(001) Hg2InRbS4 surface (No. 121) | ML-r2SCAN+rVV10 | valence band maximum below the vacuum level: 5.45 eV
(101) O5RbTl3 surface (No. 62) | ML-r2SCAN | valence band maximum below the vacuum level: 4.92 eV
(011) Al2CrHg2InS8 surface (No. 18) | ML-r2SCAN | valence band maximum below the vacuum level: 5.99 eV
(11-1) BiCu2LiO4 surface (No. 15) | ML-r2SCAN | valence band maximum below the vacuum level: 4.55 eV
(101) CaP4Si2Sr surface (No. 82) | ML-r2SCAN | valence band maximum below the vacuum level: 4.14 eV
CsCr(NH2)F3 (P212121), (001) surface | ML-r2SCAN | valence band maximum below the vacuum level: 4.07 eV
(001) Bi9Gd3LaNaO19Te surface (No. 129) | ML-r2SCAN+rVV10 | valence band maximum below the vacuum level: 4.21 eV
(101) AsGeTe surface (No. 52) | ML-r2SCAN+rVV10 | valence band maximum below the vacuum level: 5.30 eV
(10-1) Ba2Mn2O5 surface (No. 1) | ML-r2SCAN | valence band maximum below the vacuum level: 2.89 eV
(11-3) ClMg3NOS3Y2 surface (No. 11) | ML-r2SCAN+rVV10 | valence band maximum below the vacuum level: 4.88 eV
AgRhS2 (R3m), (11-20) surface | ML-r2SCAN+rVV10 | valence band maximum below the vacuum level: 5.50 eV
(110) AuCuIn2S4 surface (No. 42) | ML-r2SCAN | valence band maximum below the vacuum level: 5.70 eV
(20-1) ScSe2 surface (No. 12) | ML-r2SCAN | valence band maximum below the vacuum level: 5.59 eV
(110) GeInN3Zn surface (No. 20) | ML-r2SCAN | valence band maximum below the vacuum level: 5.65 eV
(20-1) Hf5N8Sr2 surface (No. 12) | ML-r2SCAN | valence band maximum below the vacuum level: 3.70 eV
(100) BeGe2Te6Zn surface (No. 14) | ML-r2SCAN+U+rVV10 | valence band maximum below the vacuum level: 5.15 eV
(0001) GeLa2Se4 surface (No. 166) | ML-r2SCAN+rVV10 | valence band maximum below the vacuum level: 6.26 eV
SrCuScSeS2 (Cmcm), (111) surface | ML-r2SCAN | valence band maximum below the vacuum level: 4.65 eV
(101) BaMg2P2 surface (No. 139) | ML-r2SCAN | valence band maximum below the vacuum level: 4.00 eV
(110) F6Hg2Mn surface (No. 136) | ML-r2SCAN+U | valence band maximum below the vacuum level: 6.78 eV
(14-50) Cs12I14Pu surface (No. 148) | ML-r2SCAN | valence band maximum below the vacuum level: 3.13 eV
Na3SiS (R-3m), (01-15) surface | ML-r2SCAN | valence band maximum below the vacuum level: 2.59 eV
(1-11) Fe2HfSe4 surface (No. 2) | ML-r2SCAN+rVV10 | valence band maximum below the vacuum level: 5.14 eV
(001) F4K9MgO32Si12Y3 surface (No. 2) | ML-r2SCAN | valence band maximum below the vacuum level: 5.66 eV
(001) AgO2Y surface (No. 15) | ML-r2SCAN | valence band maximum below the vacuum level: 4.82 eV
(0001) Al35N33O3 surface (No. 156) | ML-r2SCAN | valence band maximum below the vacuum level: 6.34 eV
Ba3Nb2O8 (R-3m), (11-20) surface | ML-r2SCAN+rVV10 | valence band maximum below the vacuum level: 6.33 eV
(21-31) MoO6Zr3 surface (No. 148) | ML-r2SCAN | valence band maximum below the vacuum level: 3.63 eV
(110) Se2SiSn surface (No. 26) | ML-r2SCAN+rVV10 | valence band maximum below the vacuum level: 4.98 eV
(201) Cu12GeSe24Si6Sr5 surface (No. 5) | ML-r2SCAN | valence band maximum below the vacuum level: 4.76 eV
(10-11) α-N2SZr2 surface | ML-r2SCAN | valence band maximum below the vacuum level: 5.39 eV
(010) Ag2MgSe4Si surface (No. 7) | ML-r2SCAN | valence band maximum below the vacuum level: 5.92 eV